{"compound": "Cu2Mg2Sr", "space_group": "C2/m, no. 12", "system": "(20-1)-oriented surface", "method": "ML-r²SCAN", "WF [eV]": 2.72}
{"compound": "Pd3FeRu2Sb2", "space_group": "P-4m2, no. 115", "system": "(112)-oriented surface", "method": "ML-r²SCAN", "WF [eV]": 4.62}